These calculated values have been blurred a little, so none is exact

monoclinic HfO2 in P21/c, Lu on the Hf sublattice in the first coordination shell of Si substituting for Hf / approximate HSE06 (remark: some electrons of Lu_Hf–Si_Hf(-3) may be the host's own; some electrons of Si_Hf(-2) may be the host's own) / binding energy when E_F lies at the conduction band's bottom: 0.08 eV